{"compound": "amorphous Os43Si42La15 oxynitride with 31% N", "method": "an ML model of a learned potential", "ρ [g cm⁻³]": 5.20}
{"compound": "BaMg2I6", "space_group": "P-31m", "method": "ML-DFT-r2SCAN", "estimated energy gap [eV]": 4.08}
{"compound": "glassy yttrium lanthanum silicon hafnium oxide (Y0.59La0.15Si0.14Hf0.12O1.63)", "method": "ML-r2SCAN+rVV10", "remark": "a learned potential made the glass", "Young's modulus (Y) [GPa]": 105}
{"compound": "BaFe2P2", "space_group": "I4/mmm", "system": "(0 0 1) slab", "method": "ML-DFT-r2SCAN", "surface energy [J/m2]": 0.81}
{"compound": "Cu", "space_group": "Fm-3m", "system": "isolated Fe impurity", "method": "ML-DFT-r2SCAN", "solution enthalpy referenced to the pure solute element [eV]": 0.73}
{"compound": "Al(110) contact to BiOBr monolayer", "method": "ML-r2SCAN+rVV10", "W_ad (unrelaxed) [J/m2]": 0.31}
{"compound": "BiIn2O2F5", "space_group": "P42/nnm", "system": "at 300 K", "method": "ML-r2SCAN+rVV10", "isotopically pure κ_ph [W/m·K]": 2.77}
{"compound": "Ba3ScP2O9", "space_group": "P-3m1", "method": "ML-DFT-r2SCAN", "modulus of rigidity [GPa]": 87}